Surrogate-model predictions

ML-predicted r2SCAN+rVV10 gives Ta<sub>2</sub>GaC(0001) [P6<sub>3</sub>/mmc]/Au(110) [Fm-3m] a work of separation of 4.03 J/m². ML-predicted r2SCAN+rVV10 predicts that Pt<sub>3</sub>Si(11-1) [C2/m]/Zr<sub>2</sub>InN(0001) [P6<sub>3</sub>/mmc] has a work of separation of 5.34 J/m². ML-predicted r2SCAN+rVV10 predicts that P-4m2 CdZnTe2(112) [zincblende (110)] on Fm-3m SrS(100) has a work of separation of 0.29 J/m². ML-predicted r2SCAN+rVV10 gives Rh(110) [Fm-3m]/CuAlS<sub>2</sub>(101) [I-42d] (remark: this method failed a lab check: work of separation) a work of separation of 2.29 J/m². ML-predicted r2SCAN+rVV10 predicts that Ru(10-11) [P6<sub>3</sub>/mmc]/Th<sub>3</sub>Sb<sub>4</sub>(110) [I-43d] (remark: this method failed a lab check: work of separation) has a work of separation of 3 J/m². ML-predicted r2SCAN+rVV10 predicts that TaS<sub>2</sub>(0001) [P6<sub>3</sub>/mmc]/Nb<sub>3</sub>Se<sub>4</sub>(11-20) [P6<sub>3</sub>/m] has a work of separation of 0.39 J/m². ML-predicted r2SCAN+rVV10 gives P4/mmm BaNb7O9(001) on Pm-3m TiRu(110) a work of separation of 2.19 J/m². ML-predicted r2SCAN+rVV10 predicts that P63/mmc V2AlC(0001) on P-6m2 TaN(10-10) has a work of separation of 4.62 J/m². ML-predicted r2SCAN+rVV10 gives NiSi<sub>2</sub>(110) [Fm-3m]/Nb<sub>3</sub>B<sub>4</sub>(001) [Immm] a work of separation of 3.76 J/m². ML-predicted r2SCAN+rVV10 gives FeAl<sub>6</sub>(100) [Cmcm]/TiB<sub>2</sub>(10-12) [P6/mmm] a work of separation of 3.39 J/m². ML-predicted r2SCAN+rVV10 predicts that Ag<sub>3</sub>Sn(001) [Pmmn]/FeNi<sub>3</sub>(111) [Pm-3m] has a work of separation of 2.61 J/m². ML-predicted r2SCAN+rVV10 predicts that Mg(0001) [P6<sub>3</sub>/mmc]/TmAu(100) [Pm-3m] has a work of separation of 2.05 J/m². ML-predicted r2SCAN+rVV10 gives Hf<sub>5</sub>Ge<sub>3</sub>(10-10) [P6<sub>3</sub>/mcm]/LaRh<sub>2</sub>(100) [Fd-3m] a work of separation of 3.79 J/m². ML-predicted r2SCAN+rVV10 predicts that MnAl(001) [P4/mmm]/SrHfO<sub>3</sub>(101) [Pnma] (remark: this method failed a lab check: work of separation) has a work of separation of 1.73 J/m². ML-predicted r2SCAN+rVV10 gives Pt(100) [Fm-3m]/ScGe<sub>2</sub>(010) [Cmcm] a work of separation of 4.78 J/m². ML-predicted r2SCAN+rVV10 predicts that BaBiO<sub>3</sub>(111) [C2/m]/AlSb(110) [F-43m] has a work of separation of 2.35 J/m².